* Sr2PtIP (space group P4/mmm): ML-r2SCAN+rVV10 reflectivity for light of wavelength 450 nm 28.6 %
* GeGa5Si (space group P4/mmm): ML-DFT-r2SCAN reflectivity for light of wavelength 450 nm 80.8 %
* Mn2V4Co2NiPd18 (space group P4/nmm): ML-DFT-r2SCAN reflectivity for light of wavelength 450 nm 62.4 %
* Bi4InSe7 (space group P-3m1): ML-r2SCAN+rVV10 reflectivity for light of wavelength 450 nm 56.0 %
* RhAs2 (rhodium diarsenide) (space group C2/m): ML-DFT-r2SCAN reflectivity for light of wavelength 450 nm 50.1 %
* MgFe2BP (space group I4mm): ML-DFT-r2SCAN reflectivity for light of wavelength 450 nm 45.4 %
* Mn6VCr3Ni2 (space group P4/mmm): ML-DFT-r2SCAN reflectivity for light of wavelength 450 nm 49.0 %
* VPd (space group I-43m): ML-DFT-r2SCAN reflectivity for light of wavelength 450 nm 58.4 %
* Ag2Rh2GeSi (space group Pmc21): ML-DFT-r2SCAN reflectivity for light of wavelength 450 nm 46.1 %
* NaTiCa2 (space group R-3m): ML-DFT-r2SCAN reflectivity for light of wavelength 450 nm 60.5 %
* Sr2AuTe (space group Cmcm): ML-r2SCAN+rVV10 reflectivity for light of wavelength 450 nm 30.2 %
* Ni8InP2 (space group P-1): ML-DFT-r2SCAN reflectivity for light of wavelength 450 nm 47.9 %